Output of a DFT surrogate for real and hypothetical materials (not first-principles results)

We ran ML-r2SCAN+rVV10 on glassy Si0.56N0.39O0.05 (ρ = 2.589 g/cm³) (remark: a learned potential made the glass) and found that its formation energy is -0.83 eV/atom.
We ran ML-r2SCAN+rVV10 on glassy Al0.41Si0.35P0.24O1.915 (remark: a learned potential made the glass) and found that its formation energy is -2.89 eV/atom.
When amorphous Ge2S79Se19 is calculated with ML-r2SCAN+rVV10 (remark: a learned potential made the glass), the formation energy is 0.06 eV/atom.
We ran ML-DFT (r2SCAN) on glassy Ni0.39Ta0.04Si0.57 (remark: a learned potential made the glass) and found that its formation energy is -0.18 eV/atom.
When a-Co0.65Al0.15La0.13Zr0.07 is calculated with ML-DFT (r2SCAN) (remark: a learned potential made the glass), the formation energy is -0.06 eV/atom.
When glassy Ge0.18Se0.32S0.5 is calculated with ML-r2SCAN+rVV10 (remark: a learned potential made the glass), the formation energy is -0.09 eV/atom.
When glassy Ge0.05Sb0.26Te0.43S0.26 is calculated with ML-r2SCAN+rVV10 (remark: a learned potential made the glass), the formation energy is -0.07 eV/atom.
We ran ML-r2SCAN+rVV10 on amorphous Ta56Ge27Zn12Al5 oxide (remark: a learned potential made the glass) and found that its formation energy is -2.59 eV/atom.